amorphous Hf62B28Si10 oxide | ML-r2SCAN (remark: a learned potential made the glass) | zero-frequency dielectric constant 12.6